Rough figures, taken from calculations and perturbed at random

crystal	space group	system	functional	remark	result
gallium mononitride (GaN)	-	Mn atom occupying a Ga lattice site complexed with a Mg atom occupying a Ga lattice site	approximate HSE06	-	complex binding energy (Mg_{Ga} (q = -1) + Mn_{Ga} (q = -1) -> (Mg_{Ga}–Mn_{Ga}) (q = -2), positive = bound) 0 eV
monoclinic ZrO2	P21/c	C on O's site next to Mg on Zr's site	approximate HSE06	the host may rearrange around C_O(+4)	complex binding energy (C_{O} (q = +4) + Mg_{Zr} (q = -2) -> (C_{O}–Mg_{Zr}) (q = +2), positive = bound) 2.73 eV
monoclinic hafnium(IV) oxide	P21/c, No. 14	Ta atom occupying a Hf lattice site complexed with a C atom occupying an O lattice site	approximate HSE06	C_O–Ta_Hf(+7) may not be converged; the host may rearrange around C_O(+6); C_O(+6) may not be converged	complex binding energy (C_{O} (q = +6) + Ta_{Hf} (q = +1) -> (C_{O}–Ta_{Hf}) (q = +7), positive = bound) -2.36 eV